These calculated values have been blurred a little, so none is exact

monoclinic gallium sesquioxide, N–Be complex (N_O–Be_Ga) by approximate HSE06 (remark: Be_Ga–N_O(+6) has rearranged away from the named sites; the host may rearrange around Be_Ga–N_O(+6); Be_Ga–N_O(+6) may not be converged; Be_Ga–N_O(+4) has rearranged away from the named sites; Be_Ga–N_O(+4) may not be converged; the host may rearrange around Be_Ga–N_O(+4)) -> (+6/+4) thermodynamic transition level above the valence band edge 0.4 eV
alpha-aluminum(III) oxide, La–C complex (La_Al–C_Al) by approximate HSE06 (remark: C_Al–La_Al(+3) may not be converged; the host may rearrange around C_Al–La_Al(+3)) -> binding energy E_b for (C_Al–La_Al)⁺³ formed from C_Al⁺² + La_Al⁺¹ (> 0 is attractive) 0.4 eV